The numbers that follow are not calculations or measurements: all are machine-learned estimates of what the specified method would give. Some random noise has been added.

The ML-predicted HSE06 value of the interstitial binding energy (relative to the existing neutral cluster and a distant neutral interstitial, positive if bound) for interstitial Zn bound to a complex of one vacancy and four Se on adjoining lattice sites in α-Ge is 1.76 eV.
The ML-predicted HSE06 value of the association energy for neutral defects (> 0 is attractive) for the selenium–silver complex (Se$_\text{Ge}$–Ag$_\text{i}$) in zinc blende Si$_{0.5}$Ge$_{0.5}$ (modeled as an ordered alloy) is about 0.7 eV.
The ML-predicted HSE06 number for the interstitial detachment energy (cost of moving the added interstitial far from the cluster, all species neutral) of diamond-cubic Ge (Fd-3m) containing an extra vanadium atom between lattice sites attached to a vacancy with two Se on neighbouring lattice sites is 2.2 eV.
What does ML-predicted HSE06 give for the complex binding energy (neutral defects, > 0 is attractive) of the complex formed by Y at the Ge position and the W interstitial in zinc-blende GeSi (F-43m, compositionally ordered alloy)? about 2.2 eV.
The value we adopt for the ML-predicted HSE06 binding energy Eb (energy released on pairing) for neutral pair from neutral constituents of a pair made of a Cu-for-Ge substitution and a Pt interstitial in zincblende SiGe (ordered mixed crystal) is 1.99 eV.
